Titanium replacing terbium in TbInO3 (terbium indate) in Pnma, No. 62 (at the chemical potential limit most favorable to the defect) was studied in ML-r2SCAN with HSE06 band edges (remark: further charges may be stable), where its energy of defect formation with the Fermi level at the gap centre equals 0.73 eV.
NaCu$_3$Zr$_2$O$_6$ in R-3c, No. 167 was studied in ML-r2SCAN+U, where its predicted band gap E$_g$ equals 2.83 eV.
(Al,Bi)O$_x$-inserted amorphous SiO$_2$/HfO$_2$ (inserted cations: 50% Al, 50% Bi) was studied in ML-r2SCAN meta-GGA (remark: a learned potential made the glass; this method failed a lab check; the HfO2 is largely crystalline), where its Vth change equals -0.355 V.
Nb$_3$SiMn$_2$ in P4/mmm, No. 123 was studied in ML-r2SCAN meta-GGA, where its ω$_p$ equals 3.68 eV.
The (100) surface of TiIr2Ge in P42/mmc was studied in ML-RPBE, where its RPBE adsorption energy of H equals -0.49 eV.
Substitutional molybdenum on the zirconium site (Mo$_{\mathrm{Zr}}$) in ZrOS in P2$_1$3, No. 198 (growth conditions giving the lowest defect formation energy) was studied in ML-r2SCAN with HSE06 band edges (remark: further charges may be stable), where its energy of defect formation with the Fermi level at the gap centre equals 1.84 eV.
Within ML-r2SCAN meta-GGA, Lu$_2$W$_4$O$_{15}$ in P2$_1$/c, No. 14 is found to have a static k value of 7.5.
Cd0.25Mg0.75Se/AlAs on Hg0.25Mg0.75Se(001) was studied in ML-HSE06 + SOC (remark: this method failed a lab check), where its CBO (AlAs relative to Cd$_{0.25}$Mg$_{0.75}$Se) equals 0.06 eV.
Within ML-r2SCAN meta-GGA, BaRa$_2$Ti$_2$H$_{14}$ in I4/mmm, No. 139 is found to have a shear elastic modulus of 25.9 GPa.
a BaAg$_2$Zn$_3$(10-10) slab in P6/mmm, No. 191 was studied in ML-RPBE, where its RPBE adsorption energy of O equals -1.14 eV.
The Ge_Pd + Pd_Ge antisite pair in YPd$_2$Ge$_2$ in I4/mmm, No. 139 (charge: 0) was studied in ML-r2SCAN meta-GGA, where its antisite pair formation energy (nearby sites) equals 1.55 eV.
Within ML-r2SCAN+rVV10 with HSE06 band edges, a P4$_2$/mnm MoO$_2$ (100)/F-43m TiPtGe (110) stack (remark: this method failed a lab check) is found to have a φ$_{Bn}$ of 1.02 eV.
Substitutional nitrogen on the oxygen site (N$_{\mathrm{O}}$) in AuOF in R-3, No. 148 was studied in ML-DD-RSH-CAM (remark: further charges may be stable), where its (0/-) level relative to the valence band maximum equals 3.91 eV.
Sr$_2$VPt$_3$Bi$_4$ in P-4m2, No. 115 was studied in ML-r2SCAN meta-GGA, where its predicted band gap E$_g$ equals 0.00 eV.
Within ML-r2SCAN+rVV10, I4/mmm Dy2O2Te(103) on Fm-3m ThN(100) (remark: this method failed a lab check) is found to have a work of separation of 1.38 J m⁻².
Within ML-r2SCAN meta-GGA, Sr$_3$MoO$_6$ in C2/m, No. 12 is found to have a static k value of 27.2.
Within ML-r2SCAN meta-GGA, ordered Sr$_2$As$_{0.5}$P$_{0.5}$Au in P-1, No. 2 is found to have a shear elastic modulus of 21.8 GPa.
the interface between Pb (001) and delafossite-structured PdCoO$_2$ (01−12) was studied in ML-r2SCAN+rVV10 (remark: this method failed a lab check), where its work of separation equals 1.23 J m⁻².
Within ML-r2SCAN meta-GGA, CuTe on Ge(110) is found to have an interface energy of 0.47 J m⁻².
an amorphous SiO$_2$–HfO$_2$ dielectric stack whose beryllium oxide interlayer contains 3.6×10¹⁴ cations per square centimetre was studied in ML-r2SCAN meta-GGA (remark: a learned potential made the glass; this method failed a lab check; the HfO2 is largely crystalline), where its Vth change equals 0.054 V.
Within ML-HSE06 hybrid DFT, PtO$_2$ in P31m, No. 157 (remark: without LO-TO splitting) is found to have an ω$_{max}$(Γ) of 624 cm⁻¹.
Within ML-r2SCAN meta-GGA, YFeCoP2 in I-4m2 is found to have an ω$_p$ of 3.94 eV.
Within ML-r2SCAN meta-GGA, a-Al$_{0.74}$B$_{0.2}$Si$_{0.06}$O$_{1.53}$ (remark: a learned potential made the glass) is found to have a static relative permittivity of 7.23.
a P-6m2 LiPd (10-10)/P4$_2$/mnm MgNb$_2$O$_6$ (101) stack was studied in ML-r2SCAN+rVV10 with HSE06 band edges (remark: this method failed a lab check), where its φ$_{Bn}$ equals 0.37 eV.